Machine-learning estimates, not calculations

With ML-estimated r2SCAN+rVV10, we obtain for P63/mmc CuScO2(11-22) on Fd-3m Si(110) a work of interfacial separation of 2 J/m².
Calculations on MAX-phase V2GaC(0001) on a NaCl-type InTe(111) substrate with ML-estimated r2SCAN+rVV10 yield a work of interfacial separation of 2.6 J/m².